| crystal | space group | case | theory | migration barrier E_m [eV] |
|---|---|---|---|---|
| Gd₆Ge₄O₂₁Si₂ | C222₁ | Gd vacancy hopping, ion charge: 3, path: the easiest | ML-HSE06 on a learned potential's paths | 2.36 |
| Ba₃Sc₃Se₁₀SrY | F4̄3m | interstitial Se (Seᵢ) diffusion, path: the easiest | ML-HSE06 on a learned potential's paths | 0.43 |
| La3Ag2Ga | Cmmm | La migration by the interstitial mechanism, path: the easiest | ML-r2SCAN on a learned potential's paths | 0.27 |
| Sc₄Ti₂Y | I4/mmm | Sc vacancy hopping, path: the easiest | ML-r2SCAN on a learned potential's paths | 0.55 |
| InGa7Se4 | I4/mmm | Ga migration by the vacancy mechanism, path: the easiest | ML-r2SCAN on a learned potential's paths | 0.54 |
| CaMn2Ga(PO4)3 | Imma | Ca migration by the vacancy mechanism, charge: 2, path: the easiest | ML-r2SCAN+U on a learned potential's paths | 1.56 |
| C₂Mn₁₇Y₂ | I4̄ | interstitial Y (Yᵢ) diffusion, path: the easiest | ML-r2SCAN on a learned potential's paths | 1.07 |
| FeO₆Sc₂V | P1 | O vacancy hopping, ion charge: -2, path: the easiest | ML-HSE06 on a learned potential's paths | 0.78 |
| GaInN₂ | P3m1 | N vacancy hopping, ion charge: -3, path: the easiest | ML-r2SCAN on a learned potential's paths | 1.89 |
| Al₂InNi₃ | P4/mmm | In vacancy hopping, path: the easiest | ML-r2SCAN on a learned potential's paths | 0.46 |
| Hg2TeO3 | Pma2 | Hg migration by the vacancy mechanism, charge: 2, path: the easiest | ML-HSE06 on a learned potential's paths | 0.60 |
| Mg4Te3Se | P-43m | Se migration by the interstitial mechanism, path: the easiest | ML-r2SCAN+rVV10 on a learned potential's paths | 0.60 |
| fcc aluminum | - | Al vacancy hopping, path: the easiest | ML-r2SCAN on a learned potential's paths | 0.73 |
| CaO₉Sn₄ | P6̄c2 | interstitial Ca (Caᵢ) diffusion, ion charge: 2, path: the easiest | ML-r2SCAN on a learned potential's paths | 1.67 |
| Au₂MgSe₄Si | Pmn2₁ | Au vacancy hopping, ion charge: 1, path: the easiest | ML-r2SCAN on a learned potential's paths | 0.55 |
| iridium monoboride (IrB) | P6̄m2 | B vacancy hopping, path: the easiest | ML-r2SCAN on a learned potential's paths | 1.12 |
| CoO₄Ta | Cmce | Co vacancy hopping, ion charge: 3, path: the easiest | ML-HSE06 on a learned potential's paths | 2.39 |
| CdPtRh2O6 | Cmmm | Cd migration by the vacancy mechanism, path: the easiest | ML-r2SCAN on a learned potential's paths | 1.08 |
| Sr3SnS4 | Cmmm | S migration by the vacancy mechanism, charge: 2, path: the easiest | ML-r2SCAN+rVV10 on a learned potential's paths | 1.32 |
| GeHf₂Si₃ | Pmmn | interstitial Ge (Geᵢ) diffusion, path: the easiest | ML-r2SCAN on a learned potential's paths | 0.49 |
| Mg15BeSi16As32 | P-4 | Si migration by the vacancy mechanism, charge: 3, path: the easiest | ML-HSE06 on a learned potential's paths | 1.39 |
| wurtzite-kesterite silver zinc tin sulfide | - | Ag vacancy hopping, ion charge: 1, path: the easiest | ML-r2SCAN on a learned potential's paths | 0.64 |
| Ca₃OSn | Pm3̄m | interstitial O (Oᵢ) diffusion, ion charge: -2, path: the easiest | ML-r2SCAN on a learned potential's paths | 0.59 |
| Zn6Cd2SeS2O5 | I-42d | O migration by the vacancy mechanism, charge: -2, path: the easiest | ML-r2SCAN on a learned potential's paths | 1.46 |